Rough figures, taken from calculations and perturbed at random.

If you need the interface segregation energy with respect to a bulk-like site in InP for Te substituting for As or P at the In0.5Ga0.5As/InP(001) interface (areal density 0.72 × 10¹⁴ cm⁻²), approximate DFT (r2SCAN) gives about 0.0 eV.
Evaluating the segregation energy from bulk Si for Te in place of Ge or Si at the interface of Si0.75Ge0.25 on Si(001) (1.69×10¹⁴ per cm²) (remark: the alloy is an ordered stand-in) with approximate hybrid DFT (HSE06) gives about -0.11 eV.
In the case of Mg substituting for Al, Ga or In at the In0.5Al0.5P/In0.5Ga0.5P(001) interface (areal density 1.55 × 10¹⁴ cm⁻²), the interface segregation energy with respect to a bulk-like site in In0.5Al0.5P from approximate DFT (r2SCAN) is -0.1 eV.
Question: For the Ge/Si(110) heterostructure with an interfacial Ge or Si atom replaced by Sb (areal density 1.59 × 10¹⁴ cm⁻²), what is the segregation energy from bulk Ge in approximate hybrid DFT (HSE06)? Answer: about 0.0 eV.
Here the interface segregation energy with respect to a bulk-like site in Si0.25Ge0.75 for Br in an interfacial interstitial site of the Ge-on-Si0.25Ge0.75(001) heterostructure (areal density 1.59 × 10¹⁴ cm⁻²) (remark: the alloy is an ordered stand-in) is given by approximate DFT (r2SCAN) as -0.1 eV.
The approximate DFT (r2SCAN) functional places the interface segregation energy with respect to a bulk-like site in Al0.25Ga0.75As for Mg in place of Al or Ga at the interface of Al0.25Ga0.75As on GaAs(001) (1.56×10¹⁴ per cm²) at -0.04 eV.
Note on Mg substituting for Al, Ga or In at the In0.5Al0.5P/In0.5Ga0.5P(001) interface (areal density 0.78 × 10¹⁴ cm⁻²): interface segregation energy with respect to a bulk-like site in In0.5Al0.5P with approximate DFT (r2SCAN) is -0.1 eV.
Entry for tellurium substituted for arsenic at the interface of In0.5Al0.5As grown on In0.5Ga0.5As(001) (areal density 1.44 × 10¹⁴ cm⁻²): approximate hybrid DFT (HSE06) interface segregation energy with respect to a bulk-like site in In0.5Ga0.5As = about 0.10 eV.
With the approximate hybrid DFT (HSE06) functional, the segregation energy from bulk Si for Na as an interstitial at the interface of Ge on Si(001) (1.69×10¹⁴ per cm²) works out to about -0.25 eV.
Based on approximate DFT (r2SCAN), the interface segregation energy with respect to a bulk-like site in In0.25Ga0.75N for sulfur substituted for nitrogen at the interface of In0.25Ga0.75N grown on GaN(0001) (areal density 2.85 × 10¹⁴ cm⁻²) is estimated at -0.1 eV.
For the segregation energy from bulk Ge of Cu as an interstitial at the interface of Ge on Si(001) (1.69×10¹⁴ per cm²) (remark: another sort of site lies lower), approximate DFT (r2SCAN) yields about -0.59 eV.
[approximate DFT (r2SCAN)] The interface segregation energy with respect to a bulk-like site in In0.5Ga0.5As for Mg substituting for Ga or In at the In0.5Ga0.5As/InP(001) interface (areal density 0.72 × 10¹⁴ cm⁻²) is about 0.09 eV.
Method: approximate DFT (r2SCAN); property: interface segregation energy with respect to a bulk-like site in Si0.75Ge0.25; structure: As_Ge or As_Si at the interface between Si and the Si0.75Ge0.25(001) substrate (areal density 1.66 × 10¹⁴ cm⁻²) (remark: the alloy is an ordered stand-in); value: -0.1 eV.
We report the approximate DFT (r2SCAN) interface segregation energy with respect to a bulk-like site in Si0.75Ge0.25 for Be_Ge or Be_Si at the interface between Si and the Si0.75Ge0.25(001) substrate (areal density 1.66 × 10¹⁴ cm⁻²) (remark: the alloy is an ordered stand-in) as 0.0 eV.
For Pb_Ge or Pb_Si at the interface between Si and the Si0.75Ge0.25(001) substrate (areal density 1.66 × 10¹⁴ cm⁻²) (remark: the alloy is an ordered stand-in), the segregation energy from bulk Si expected from approximate DFT (r2SCAN) is about -0.04 eV.
In this work, the segregation energy from bulk Ge for the Ge/Si(111) heterostructure with an interfacial Ge or Si atom replaced by Mg (areal density 1.95 × 10¹⁴ cm⁻²) at the approximate hybrid DFT (HSE06) level is about 0.0 eV.
The approximate hybrid DFT (HSE06) prediction for the segregation energy from bulk Si of sulfur substituted for germanium or silicon at the interface of Si0.5Ge0.5 grown on Si(110) (areal density 1.19 × 10¹⁴ cm⁻²) (remark: the alloy is an ordered stand-in) is -0.1 eV.
Density functional theory with approximate DFT (r2SCAN) puts the segregation energy from bulk Si for Na as an interstitial at the interface of Si0.5Ge0.5 on Si(001) (0.84×10¹⁴ per cm²) (remark: the alloy is an ordered stand-in) at -0.3 eV.
